ML-HSE06 + spin-orbit coupling predicts that In0.125Ga0.875N/AlN on GaN(0001) has a predicted Eg(AlN) of 5.11 eV.

ML-DFT (r2SCAN) gives Ti10Cu2CN4I3 (P-4m2, #115) a maximum local magnetic moment of 0.223 μB.

ML-DFT (r2SCAN) gives YAuGa2Al intermetallic (Imm2, #44) an ε2 at 3 eV excluding the intraband (Drude) term of 19.4.

ML-DFT (r2SCAN) predicts that Ti4MoPd3 intermetallic (P4/mmm, #123) has a hyperbolic spectral bandwidth Δ(ħω) of 0.000 eV.

ML-DFT (r2SCAN) gives CsGaSb2 (cesium gallium antimonide) (P4_2/mnm, #136) a phonon free energy Fph(1000 K) of -538 meV/atom.

ML-DFT (r2SCAN) gives pyrochlore dysprosium titanate a minimum lattice thermal conductivity κ_min of 1.67 W m⁻¹ K⁻¹.

ML-DFT (r2SCAN) gives Ba2Au3GaAl4 intermetallic (P-4m2, #115) an average speed of sound of 2.09 km/s.

ML-r2SCAN+rVV10 shifted to the HSE06 gap gives C6H4GeCl6O4 (C2/m, #12) a refractive index in the long-wavelength limit of 1.73.

ML-r2SCAN with HSE06 band edges predicts that AuGa on AlN(10-10) (remark: this method failed a lab check) has a φBp of 2.96 eV.

ML-DFT (r2SCAN) gives Zr2Pt4GaSi3 (P-4m2) a T_vis of a 10 nm film of 23.4 %.

ML-DFT (r2SCAN) gives tin carbide (Fm-3m, #225) a universal anisotropy of 0.30.

ML-r2SCAN shifted to the HSE06 gap gives BaEuCu2Se2F2 (P4mm) a RI at 589 nm (polarization ⊥ c) of 2.50.